Surrogate-model predictions

- orthorhombic copper cadmium germanium sulfide (010) grown on orthorhombic BiCuS₂(001): surrogate r2SCAN+rVV10 work of separation W_sep 0.79 J/m^2
- cubic copper(100) grown on orthorhombic Te₂SO₇(010): surrogate r2SCAN+rVV10 (remark: this method failed a lab check: work of separation) work of separation W_sep 0.38 J/m^2
- Im-3m Li(110) on Pnma YAlO3(110): surrogate r2SCAN+rVV10 (remark: this method failed a lab check: work of separation) work of separation W_sep 1.46 J/m^2
- titanium dioxide (100) [P4₂/mnm] grown on cubic boron phosphide (100): surrogate r2SCAN+rVV10 work of separation W_sep 2.13 J/m^2
- hexagonal Ru₇B₃(0001) grown on hexagonal zirconium monotelluride (11-20): surrogate r2SCAN+rVV10 work of separation W_sep 3.5 J/m^2
- tetragonal Nb₅Te₄(100) grown on tetragonal Ti₃Ge(101): surrogate r2SCAN+rVV10 work of separation W_sep 1.66 J/m^2
- P-6m2 LiPd(10-10) on Pnma Ca2Ge(100): surrogate r2SCAN+rVV10 (remark: this method failed a lab check: work of separation) work of separation W_sep 1.73 J/m^2
- tetragonal potassium tetrafluoroaluminate (001) grown on rhombohedral bismuth selenide (0001): surrogate r2SCAN+rVV10 work of separation W_sep 0.11 J/m^2
- hexagonal yttrium diboride (10-11) grown on cubic PdCu₃(100): surrogate r2SCAN+rVV10 work of separation W_sep 3.06 J/m^2
- Im-3m Fe(110) on R-3m RbLuO2(10-14): surrogate r2SCAN+rVV10 (remark: this method failed a lab check: work of separation) work of separation W_sep 0.84 J/m^2
- Fd-3m YNi2(110) on Im-3m Na(110): surrogate r2SCAN+rVV10 work of separation W_sep 1.3 J/m^2
- hexagonal strontium(0001) grown on hexagonal copper(I) iodide (0001)B: surrogate r2SCAN+rVV10 (remark: this method failed a lab check: work of separation) work of separation W_sep 1.13 J/m^2
- Fm-3m Ar(111) on C2/m In2Ge2O7(010): surrogate r2SCAN+rVV10 work of separation W_sep 0.17 J/m^2
- Pm-3m TbZn(110) on Fm-3m CoO(100): surrogate r2SCAN+rVV10 (remark: this method failed a lab check: work of separation) work of separation W_sep 1.91 J/m^2
- rhodium(111) coating on yttrium phosphate (100): surrogate r2SCAN+rVV10 (remark: this method failed a lab check: a work of adhesion's change between two substrates) work of separation W_sep 0.9 J/m^2
- I4/m Nb4N5(100) on F-43m InSb(100): surrogate r2SCAN+rVV10 (remark: this method failed a lab check: work of separation) work of separation W_sep 1.22 J/m^2
- cubic LaPt₂(110) grown on cubic VRh₃(100): surrogate r2SCAN+rVV10 work of separation W_sep 3.75 J/m^2
- Pm-3m PrMg(111) on Pm-3m HfIr3(111): surrogate r2SCAN+rVV10 work of separation W_sep 3.72 J/m^2
- Ir(111) on ZrC(001) (rock salt structure): surrogate r2SCAN+rVV10 (remark: this method has passed no lab check, and failed one on pairs that react) work of separation W_sep 3.46 J/m^2
- Cmcm YGe3(010) on R-3m SmSI(0001): surrogate r2SCAN+rVV10 (remark: this method failed a lab check: work of separation) work of separation W_sep 0.91 J/m^2
- tantalum(110) coating on iridium monosilicide (011): surrogate r2SCAN+rVV10 (remark: this method has passed no lab check, and failed one on pairs that react) work of separation W_sep 4.44 J/m^2
- titanium(0001) coating on C54-structured titanium disilicide (001): surrogate r2SCAN+rVV10 (remark: this method has passed no lab check, and failed one on pairs that react) work of separation W_sep 4.15 J/m^2
- Pm-3m Ni3Si(111) on Pm-3m MgAg(111): surrogate r2SCAN+rVV10 work of separation W_sep 2.62 J/m^2
- Fm-3m Rh2P(110) on P63mc MoN(10-10): surrogate r2SCAN+rVV10 work of separation W_sep 3.02 J/m^2
- cubic YPt₃(110) grown on orthorhombic Na₃AgO₂(110): surrogate r2SCAN+rVV10 (remark: this method failed a lab check: work of separation) work of separation W_sep 1.54 J/m^2
- Co(0001) on MoB2(01−12) (rhombohedral MoB2 structure): surrogate r2SCAN+rVV10 (remark: this method has passed no lab check, and failed one on pairs that react) work of separation W_sep 3.74 J/m^2
- cubic gold(100) grown on hexagonal rhenium(10-11): surrogate r2SCAN+rVV10 work of separation W_sep 3.7 J/m^2
- orthorhombic iridium monosilicide (011) grown on orthorhombic Ba₂ZnSb₂(011): surrogate r2SCAN+rVV10 (remark: this method failed a lab check: work of separation) work of separation W_sep 1.58 J/m^2
- trigonal magnesium chloride (0001) grown on tetragonal CsAgO(110): surrogate r2SCAN+rVV10 work of separation W_sep 0.21 J/m^2
- cubic thorium mononitride (100) grown on orthorhombic distrontium germanide (001): surrogate r2SCAN+rVV10 (remark: this method failed a lab check: work of separation) work of separation W_sep 0.85 J/m^2
- tetragonal zinc gallium selenide (001) grown on tetragonal barium molybdate (001): surrogate r2SCAN+rVV10 work of separation W_sep 0.78 J/m^2
- hexagonal SrPd₅(0001) grown on cubic PdCu₃(111): surrogate r2SCAN+rVV10 work of separation W_sep 3.45 J/m^2